Q: What does ML-DFT-PBEsol give for SrAu$_{4}$O$_{4}$ (P4$_{2}$/n)?
A: The bulk modulus B$_{0}$ is 95 GPa.

Task: estimate the ML-DFT (r2SCAN) result for Ti$_{2}$PtC (Cmcm).
Answer: bulk modulus B$_{0}$ 209 GPa